Surrogate-model predictions

ML-HSE06 run on monoclinic HfO2, La_Hf-Cr_i associate finished: pairing energy (energy released on pairing) for Fermi level in the middle of the gap = 0.74 eV
ML-HSE06 run on GaAs (gallium arsenide), Zn_Ga-Na_i associate finished: pairing energy (energy released on pairing) for (Zn_Ga–Na_i)[0] formed from Zn_Ga[-] + Na_i[+] = 0.4 eV
ML-predicted HSE06 run on theta-Al2O3, S_O-F_i associate finished: pairing energy (energy released on pairing) for neutral pair from neutral constituents = 1.3 eV
ML-predicted HSE06 run on wurtzite GaN (P63mc), Br on N's site next to Mg on Ga's site finished: pairing energy (energy released on pairing) for Fermi level at the conduction band minimum = 0.8 eV
surrogate HSE06 run on AlN (aluminum nitride), C_Al-Hf_Al associate finished: pairing energy (energy released on pairing) for (C_Al–Hf_Al)[2+] formed from C_Al[+] + Hf_Al[+] = 0.06 eV
ML-HSE06 run on monoclinic Ga2O3, Ca_Ga-Y_Ga associate finished: pairing energy (energy released on pairing) for neutral pair from neutral constituents = 0.09 eV
estimated HSE06 run on quartz (SiO2) (P3221), Cu_Si-Li_i associate finished: pairing energy (energy released on pairing) for (Cu_Si–Li_i)[0] formed from Cu_Si[-] + Li_i[+] = 1.91 eV
surrogate HSE06 run on bixbyite In2O3 (Ia-3), Si on In's site next to Ti on In's site finished: pairing energy (energy released on pairing) for (Si_In–Ti_In)[2+] formed from Si_In[+] + Ti_In[+] = -0.03 eV
surrogate HSE06 run on rutile SnO2 (P42/mnm), Be_i-Cu_i associate finished: pairing energy (energy released on pairing) for (Be_i–Cu_i)[3+] formed from Be_i[2+] + Cu_i[+] = -0.44 eV
estimated HSE06 run on hexagonal La2O3 (P-3m1), Al_La-C_O associate finished: pairing energy (energy released on pairing) for (Al_La–C_O)[2-] formed from Al_La[0] + C_O[2-] = 0.64 eV
surrogate HSE06 run on beta-SiC, S_C-Cl_i associate finished: pairing energy (energy released on pairing) for Fermi level at the valence band maximum = -1.2 eV
ML-HSE06 run on monoclinic ordered Hf0.5Zr0.5O2 (Pc), Fe_Hf-Sc_Hf associate, chemically ordered alloy finished: pairing energy (energy released on pairing) for (Fe_Hf–Sc_Hf)[5-] formed from Fe_Hf[4-] + Sc_Hf[-] = -0.45 eV
ML-HSE06 run on diamond cubic Si (Fd-3m), interstitial Na next to interstitial Si finished: pairing energy (energy released on pairing) for (Na_i–Si_i)[+] formed from Na_i[+] + Si_i[0] = 0.56 eV
estimated HSE06 run on monoclinic ZrO2 (P21/c), Mg on Zr's site next to S on O's site finished: pairing energy (energy released on pairing) for (Mg_Zr–S_O)[0] formed from Mg_Zr[2-] + S_O[2+] = 1.92 eV